Machine-learning estimates, not calculations

crystal & method & remark & result \\
\hline
GdTaO$_4$(11-1) [P2/c]/SrNb$_2$O$_6$(011) [P2$_1$/c] stack & ML-predicted r²SCAN+rVV10 & - & interface separation energy 0.9 J/m^2 \\
Cu$_3$NbS$_4$(100) [P-43m]/AgScSe$_2$(10-14) [P-3m1] stack & ML-predicted r²SCAN+rVV10 & - & interface separation energy 0.9 J/m^2 \\
Pm-3m PdCu3(111) on R-3m Sb2Te3(0001) & ML-predicted r²SCAN+rVV10 & this method failed a lab check: work of separation & interface separation energy 1.2 J/m^2 \\
Tm(10-11) [P6$_3$/mmc]/Zr(0001) [P6$_3$/mmc] stack & ML-predicted r²SCAN+rVV10 & - & interface separation energy 2.8 J/m^2 \\
Pm-3m LuPd(110) on Fm-3m ThO2(111) & ML-predicted r²SCAN+rVV10 & this method failed a lab check: work of separation & interface separation energy 1.5 J/m^2 \\
TiN(001)/calcite-type MgCO$_3$(10−14) interface & ML-predicted r²SCAN+rVV10 & this method failed a lab check: a work of adhesion's change between two substrates & work of interfacial separation per unit area 0.6 J/m^2 \\
MoB(001) [I4$_1$/amd]/Hf$_2$Si(001) [I4/mcm] stack & ML-predicted r²SCAN+rVV10 & - & interface separation energy 4.6 J/m^2 \\
Mn$_2$Au(001) [I4/mmm]/Zr(0001) [P6$_3$/mmc] stack & ML-predicted r²SCAN+rVV10 & - & interface separation energy 3.5 J/m^2 \\
ScPt$_3$(100) [Pm-3m]/NiB(111) [Cmcm] stack & ML-predicted r²SCAN+rVV10 & - & interface separation energy 3.8 J/m^2 \\
V$_3$Ge(100) [Pm-3n]/SiO$_2$(001) [P4$_1$2$_1$2] stack & ML-predicted r²SCAN+rVV10 & this method failed a lab check: work of separation & interface separation energy 3.2 J/m^2 \\
P4/mmm CuAu(001) on I4/m Ti4O5(001) & ML-predicted r²SCAN+rVV10 & - & interface separation energy 1.8 J/m^2 \\
KErS$_2$(10-11) [R-3m]/PbBr$_2$(101) [Pnma] stack & ML-predicted r²SCAN+rVV10 & - & interface separation energy 0.5 J/m^2 \\
Si(110) [Fd-3m]/LaTaO$_4$(001) [P2$_1$/c] stack & ML-predicted r²SCAN+rVV10 & - & interface separation energy 1.4 J/m^2 \\
I4/mcm W2B(101) on Cmcm ZrSi2(010) & ML-predicted r²SCAN+rVV10 & - & interface separation energy 4.9 J/m^2 \\
W(110) [Im-3m]/CaZnF$_4$(101) [I4$_1$/a] stack & ML-predicted r²SCAN+rVV10 & this method failed a lab check: work of separation & interface separation energy 1.4 J/m^2 \\
Tc(10-11) [P6$_3$/mmc]/PbBr$_2$(001) [Pnma] stack & ML-predicted r²SCAN+rVV10 & this method failed a lab check: work of separation & interface separation energy 1.1 J/m^2 \\
BaTiO$_3$(100) [P4mm]/Li$_2$AgSb(110) [F-43m] stack & ML-predicted r²SCAN+rVV10 & - & interface separation energy 1.4 J/m^2 \\
Ba$_3$SnO(110) [Pm-3m]/MgB$_2$(10-11) [P6/mmm] stack & ML-predicted r²SCAN+rVV10 & - & interface separation energy 0.9 J/m^2 \\
ThRh$_3$(110) [Pm-3m]/Pd$_3$Sn(111) [Pm-3m] stack & ML-predicted r²SCAN+rVV10 & - & interface separation energy 3.4 J/m^2 \\
TmMg(100) [Pm-3m]/MgTiO$_3$(0001) [R-3] stack & ML-predicted r²SCAN+rVV10 & this method failed a lab check: work of separation & interface separation energy 2.1 J/m^2 \\
TiSb$_2$(112) [I4/mcm]/NbRu(110) [P4/mmm] stack & ML-predicted r²SCAN+rVV10 & - & interface separation energy 3 J/m^2 \\
IrSi(011) [Pnma]/BaI$_2$(101) [Pnma] stack & ML-predicted r²SCAN+rVV10 & this method failed a lab check: work of separation & interface separation energy 0.6 J/m^2 \\
Ni(001)/ZrO$_2$(110) (polar orthorhombic hafnia type) interface & ML-predicted r²SCAN+rVV10 & this method failed a lab check: a work of adhesion's change between two substrates & work of interfacial separation per unit area 2.1 J/m^2 \\
Ir$_2$P(111) [Fm-3m]/YF$_3$(101) [Pnma] stack & ML-predicted r²SCAN+rVV10 & this method failed a lab check: work of separation & interface separation energy 0.4 J/m^2 \\
Ga(010)/MnP-type NiSi(111) interface & ML-predicted r²SCAN+rVV10 & this method has passed no lab check, and failed one on pairs that react & work of interfacial separation per unit area 2.4 J/m^2 \\
F-43m BeSe(111)A on P-3m1 MgCl2(0001) & ML-predicted r²SCAN+rVV10 & - & interface separation energy 0.2 J/m^2 \\
Na$_2$O(110) [Fm-3m]/La$_2$Si$_2$O$_7$(011) [P2$_1$/c] stack & ML-predicted r²SCAN+rVV10 & - & interface separation energy 1.4 J/m^2 \\
CoGa(110) [Pm-3m]/SrPd$_2$(110) [Fd-3m] stack & ML-predicted r²SCAN+rVV10 & - & interface separation energy 2.6 J/m^2 \\
PtAl(100) [P2$_1$3]/Tc(10-11) [P6$_3$/mmc] stack & ML-predicted r²SCAN+rVV10 & - & interface separation energy 4.1 J/m^2 \\
Au(001)/sinoite-type Si$_2$N$_2$O(110) interface & ML-predicted r²SCAN+rVV10 & this method failed its lab check & work of interfacial separation per unit area 1.3 J/m^2 \\
NbSb$_2$(10-1) [C2/m]/TaO$_2$(100) [P4$_2$/mnm] stack & ML-predicted r²SCAN+rVV10 & - & interface separation energy 0.5 J/m^2 \\
LaSb(100) [Fm-3m]/Pd$_{13}$Te$_3$(100) [Fd-3m] stack & ML-predicted r²SCAN+rVV10 & - & interface separation energy 2.3 J/m^2 \\